(110) Ta$_{2}$Mo$_{3}$ surface (No. 139) by ML-r²SCAN+rVV10 -> surface formation energy 3.29 J/m2
ZrRuSi/AlP(001) Schottky contact by ML-r²SCAN with HSE06 band edges (remark: this method failed a lab check) -> electron Schottky barrier 0.52 eV
orthorhombic LaYO$_{3}$(100)/orthorhombic BaMgF$_{4}$(010) heterojunction by ML-r²SCAN+rVV10 with HSE06 band edges -> E$_{v}$(LaYO$_{3}$) - E$_{v}$(BaMgF$_{4}$) 3.76 eV
(10-12) Ba$_{2}$Tl$_{3}$Pt$_{3}$ surface (No. 152) by ML-r²SCAN -> adsorption energy of OOH calculated with the r²SCAN functional 2.40 eV
W$_{2}$Si$_{3}$As$_{3}$S$_{4}$ (No. 147) by ML-r²SCAN -> electron band mass 0.54 m_e
CaZnSn$_{2}$S$_{6}$ (No. 1) by ML-r²SCAN+rVV10 -> predicted bandgap 2.18 eV
ZnSe–AlGaAs (Al content 12.5%) heterointerface (substrate: Ge(110)) by ML-HSE06+SOC (remark: this method failed a lab check) -> E$_{v}$(ZnSe) - E$_{v}$(Al$_{0.125}$Ga$_{0.875}$As) -0.92 eV
amorphous P56Zr44 at 2.282 g/cm³ by ML-r²SCAN+rVV10 (remark: a learned potential made the glass) -> Young modulus 117 GPa
Zn$_{4}$Ga$_{6}$Cu$_{6}$Pd$_{3}$Rh$_{9}$ (No. 2) by ML-r²SCAN -> unscreened plasma frequency 4.04 eV
In4GaF3 (Pm-3m), neutral F vacancy, F-rich by ML-r²SCAN -> E$_{form}$ 3.87 eV
(001) Na$_{3}$CdSbSe$_{4}$ surface (No. 14) by ML-r²SCAN+rVV10 -> ionization potential 4.87 eV
orthorhombic Cr$_{3}$C$_{2}$(001) contact to rock-salt LiF(100) by ML-r²SCAN+rVV10 with HSE06 band edges (remark: this method failed a lab check) -> electron Schottky barrier 5.07 eV
CuIn (No. 221), In_Cu–Cu_In double antisite, charge: 0 by ML-r²SCAN -> site-exchange energy for two neighboring atoms 0.85 eV
Al$_{2}$O$_{3}$(11−20) (corundum type)–RuAl(110) interface by ML-r²SCAN+rVV10 with HSE06 band edges -> electron Schottky barrier 3.40 eV
Ba$_{2}$TiOBr$_{6}$ (No. 9) by ML-r²SCAN -> r2SCAN high-frequency relative permittivity 3.92
LiSbF6 (R-3), Sn on Sb's site by ML-r²SCAN with HSE06 band edges (remark: further charges may be stable) -> (0/−1) thermodynamic transition level above the valence band edge 3.48 eV
amorphous Ti0.9In0.1O1.95 on GaN by ML-r²SCAN with hybrid band edges (remark: a learned potential made the glass; this method failed a lab check) -> CBO (Ti$_{0.9}$In$_{0.1}$O$_{1.95}$ relative to GaN) 0.54 eV
LaScO$_{3}$–CaSnO$_{3}$ heterointerface (substrate: PrScO$_{3}$(001)) by an ML model of a dielectric-dependent hybrid+SOC (remark: this method failed a lab check) -> E$_{c}$(CaSnO$_{3}$) - E$_{c}$(LaScO$_{3}$) -2.33 eV
(100) Y$_{2}$ZrSb$_{3}$ surface (No. 139) by ML-r²SCAN+rVV10 -> E$_{vac}$ − E$_{F}$ 3.81 eV
CaCdPd2In4 (P3m1) by ML-r²SCAN -> B$_{0}$ 69 GPa
P-3m1 MgCl2(0001) on Fm-3m PbSe(110), fit 3 by ML-r²SCAN+rVV10 with HSE06 band edges -> E$_{v}$(MgCl$_{2}$) - E$_{v}$(PbSe) -4.40 eV
RaS (No. 221) by ML-r²SCAN+rVV10 -> effective hole mass 0.65 m_e
Se$_{73}$Si$_{27}$ glass by ML-r²SCAN+rVV10 (remark: a learned potential made the glass) -> Young modulus 11.6 GPa
(110) Zn$_{2}$ClFe surface (No. 129) by ML-r²SCAN -> E$_{vac}$ − E$_{F}$ 4.25 eV